Crystal  Symmetry  System  Functional  Remark  Transition level above valence band (+1/0) [eV]
rhombohedral germanium telluride  R3m, rhombohedral  substitutional As impurity at the Ge site  ML-r2SCAN+rVV10 with HSE06 band edges  further charges may be stable  0.58